Predictions of a model fitted to DFT for known or invented materials

ML-r²SCAN+rVV10 gives triclinic Na7In3As2Se11 (P-1) an average electron effective mass of 0.73 m0.
ML-DFT-r2SCAN gives amorphous Na79Hf21 oxide (remark: a learned potential made the glass) a low-frequency dielectric constant of 10.3.
an ML model of a dielectric-dependent hybrid+SOC predicts that the strontium stannate/sodium tantalate heterojunction, (001) orientation, at the in-plane lattice constant of BaTi0.25Ge0.75O3 (remark: this method failed a lab check) has a CBM of NaTaO3 relative to SrSnO3 of 0.03 eV.
ML-DFT-r2SCAN gives Ge44As31Te25 glass (remark: a learned potential made the glass) a low-frequency dielectric constant of 25.3.
ML-r²SCAN+rVV10 with HSE06 band edges predicts that P42/mnm TaO2(110) on R-3m RbSmS2(10-14) (remark: this method failed a lab check; 4f levels left out) has an electron barrier height of 0.64 eV.
ML-DFT-r2SCAN predicts that rhombohedral NdSc3Hf4O14 (R-3m) (absolute temperature 300 K) has an isotopically pure κph of 1.64 W/mK.
ML-r²SCAN+rVV10 gives the (3 1 0) orthorhombic La3Ni2Sn3 surface (Cmcm) a work function of 3.42 eV.
ML-DFT-r2SCAN predicts that Mg and Al on each other's sites in MgCu4Al (F-43m) (charge: 0) has a ΔE for site exchange of a nearby atom pair of 0.24 eV.
ML-r²SCAN with HSE06 band edges gives Fe on Al's site in FeAlO3 (C2/m) (in the growth that favours it most) (remark: further charges may be stable) an energy of defect formation with the Fermi level at the gap centre of 0.33 eV.
ML-DFT-r2SCAN predicts that the (1 1 0) tetragonal ordered In0.4Al0.6N surface (I-42d) has an E_vac − E_VBM of 5.56 eV.
ML-r²SCAN+rVV10 with HSE06 band edges predicts that 1L-PtTe2 in contact with Pt3Sn(111) (remark: this method failed a lab check) has an electron barrier height of 0.86 eV.
ML-DFT-r2SCAN predicts that the (0 0 1) monoclinic Cs3CdTe3 surface (C2/m) has an OOH adsorption energy (r2SCAN) of 3.59 eV.
ML-r²SCAN+rVV10 predicts that monoclinic C15H10CoO6 (P2/c) has an average electron effective mass of 6.1 m0.
ML-r²SCAN+rVV10 predicts that iron monostannide (0001) deposited on magnesium(0001), coincidence cell 2 (remark: this method failed a lab check) has an ideal work of separation of 2.12 J/m2.
ML-r²SCAN+rVV10 with HSE06 band edges predicts that Fd-3m MgRh2O4(110) on R-3c AlF3(11-20) has a VBM of MgRh2O4 relative to AlF3 of 5.18 eV.
ML-DD-RSH-CAM gives arsenic at the antimony position in rhombohedral SbI3 (R-3) (remark: further charges may be stable) a trap level Et − Ev (-/0) of 2.15 eV.
ML-DFT-HSE06 gives nitrogen at the tellurium position in cubic Zn8Cd4Te9S3 (P-43m) (remark: further charges may be stable) a trap level Et − Ev (-/0) of 0.06 eV.
ML-DFT-r2SCAN gives monoclinic ZrTa2Tl (C2/m) an ωp of 3.69 eV.
ML-DFT-r2SCAN gives K3Sr2Li6MnO12 (Cc) an E_form of -1.85 eV atom⁻¹.
ML-DFT-r2SCAN gives cubic Y3ZrO4 (Pm-3m) an E_form of -2.97 eV atom⁻¹.
ML-DFT-r2SCAN gives 40.9In2O3·48.5SiO2·10.6Ga2O3 glass (remark: a learned potential made the glass) a low-frequency dielectric constant of 11.0.
ML-r²SCAN+U predicts that rhombohedral Na4Mn3Cr2O10 (R-3) has a bulk elastic modulus of 127 GPa.
ML-DFT-r2SCAN predicts that monoclinic Hf2Rh2SbAs (Pm) has an estimated energy band gap of 1.00 eV.
ML-DFT-HSE06 gives N on La's site in Al7LaN8 (Cm) (remark: further charges may be stable) a trap level Et − Ev (0/+) of 1.52 eV.